These calculated values have been blurred a little, so none is exact

[approximate DFT-HSE06] elemental silicon-I, Sb_Si-Te_Si complex: binding energy E_b ((Sb_Si–Te_Si) (q = +2) formed from Sb_Si (q = +1) + Te_Si (q = +1), energy cost of separating the pair) = -0.43 eV
[approximate DFT-HSE06] wurtzite ZnO (space group P63mc), Li on Zn's site next to Na on Zn's site (remark: a level of Li_Zn(0) may be missing; Li_Zn probably holds its hole too weakly here; a level of Na_Zn may be missing): binding energy E_b ((Li_Zn–Na_Zn) (q = -1) formed from Li_Zn (q = 0) + Na_Zn (q = -1), energy cost of separating the pair) = 0.09 eV
[approximate DFT-HSE06] 4H-carborundum, C_Si-Cl_C complex (remark: C_Si–Cl_C can rearrange into a lower defect): binding energy E_b ((C_Si–Cl_C) (q = +2) formed from C_Si (q = 0) + Cl_C (q = +2), energy cost of separating the pair) = 2.34 eV
[approximate DFT-HSE06] zinc blende ZnSe, diffusion of interstitial W, q = +3, unpaired electrons: 3: E_m (3D) = 1.72 eV
[approximate DFT-HSE06] anatase titanium(IV) oxide, diffusion of interstitial Hf, q = +4: E_m (3D) = 2.2 eV
[approximate DFT-HSE06] zinc-blende InP (space group F-43m), O on P's site next to a vacancy of In (remark: O_P–v_In can rearrange into a lower defect; v_In can rearrange into a lower defect): binding energy E_b ((O_P–V_In) (q = -1) formed from O_P (q = +1) + V_In (q = -2), energy cost of separating the pair) = 1.55 eV
[approximate DFT-HSE06] hexagonal gallium mononitride, Al_Ga-Be_i complex: binding energy E_b (neutral pair from neutral constituents, energy cost of separating the pair) = -0.43 eV
[approximate DFT-r2SCAN] tetragonal tin(II) oxide, diffusion of interstitial Pd, q = 0: energy barrier for migration within the (0 0 1) plane = 0.23 eV
[approximate DFT-HSE06] α-aluminium oxide (space group R-3c), F_O-Hf_Al complex: trap level E_t − E_v (0/+) = 6.05 eV
[approximate DFT-HSE06] zinc blende SiGe, As_Si-C_Si complex, ordered alloy phase (remark: As_Si–C_Si(+1) can rearrange into a lower defect; C_Si(0) can rearrange into a lower defect): binding energy E_b ((As_Si–C_Si) (q = +1) formed from As_Si (q = +1) + C_Si (q = 0), energy cost of separating the pair) = 0.21 eV
[approximate DFT-HSE06] monoclinic HfO2 (space group P21/c), N on O's site next to Sc on Hf's site: trap depth E_c − E_t (+/2+) = 4.35 eV
[approximate DFT-HSE06] beta-Ga2O3 (space group C2/m), Ca on Ga's site next to Ge on Ga's site: trap depth E_c − E_t (0/+) = 3.33 eV
[approximate DFT-r2SCAN] bixbyite yttrium(III) oxide, diffusion of interstitial Co, q = +1, unpaired electrons: 2: E_m (3D) = 0.78 eV
[approximate DFT-HSE06] hafnon (hafnium(IV) silicate), Y_Hf-Y_Hf complex: binding energy E_b ((Y_Hf–Y_Hf) (q = 0) formed from Y_Hf (q = 0) + Y_Hf (q = 0), energy cost of separating the pair) = 0.07 eV
[approximate DFT-HSE06] β-trisilicon tetranitride, C_Si-Hf_Si complex: binding energy E_b ((C_Si–Hf_Si) (q = -1) formed from C_Si (q = -1) + Hf_Si (q = 0), energy cost of separating the pair) = 1.41 eV
[approximate DFT-HSE06] hafnium zirconate (space group Pc), N_O-Y_Hf complex, ordered alloy phase (remark: N_O–Y_Hf(+1) is lower with its parts further apart): binding energy E_b ((N_O–Y_Hf) (q = +1) formed from N_O (q = +2) + Y_Hf (q = -1), energy cost of separating the pair) = 0.8 eV
[approximate DFT-HSE06] rutile tin(IV) oxide, diffusion of interstitial Co, q = +3 (remark: At the highest saddle the closed shell isn't the lowest electronic state; If the spin changes on the way, to 2 unpaired electrons, the barrier in r2SCAN could be as low as 1.11 eV; If the spin changes on the way, to 2 unpaired electrons, the barrier in HSE06 could be as low as 0.92 eV; If the spin changes on the way, to 4 unpaired electrons, the barrier in r2SCAN in the smaller cell could be as low as 1.18 eV): migration barrier height along [0 0 1] = 2.15 eV
[approximate DFT-r2SCAN] α-quartz germanium oxide, diffusion of interstitial Ta, q = +2, unpaired electrons: 1 (remark: In r2SCAN a form with the displaced host atom further from the guest, or the host further rearranged, lies up to 0.3 eV below the lowest compact form): migration barrier height along [0 0 1] = 1.51 eV
[approximate DFT-r2SCAN] orthorhombic yttrium(III) fluoride, diffusion of interstitial Ru, q = +1, unpaired electrons: 1: migration barrier height along [0 1 0] = 1.62 eV
[approximate DFT-HSE06] diamond-cubic germanium, Sn_Ge-V_Ge complex: binding energy E_b (neutral pair from neutral constituents, energy cost of separating the pair) = 1.04 eV
[approximate DFT-HSE06] bixbyite indium sesquioxide (space group Ia-3), C_O-V_O complex: binding energy E_b (Fermi level at the conduction band minimum, energy cost of separating the pair) = 1.6 eV
[approximate DFT-HSE06] quartz (silicon(IV) oxide) (space group P3221), C_Si-Zr_Si complex: binding energy E_b ((C_Si–Zr_Si) (q = -1) formed from C_Si (q = 0) + Zr_Si (q = -1), energy cost of separating the pair) = 1.63 eV
[approximate DFT-HSE06] monoclinic zirconium oxide, F_O-F_i complex (remark: F_O–F_i can rearrange into a lower defect; F_i can rearrange into a lower defect): binding energy E_b ((F_O–F_i) (q = -1) formed from F_O (q = 0) + F_i (q = -1), energy cost of separating the pair) = 0.23 eV
[approximate DFT-HSE06] wurtzite aluminium nitride, O_N-V_N complex: trap level E_t − E_v (+/2+) = 3.59 eV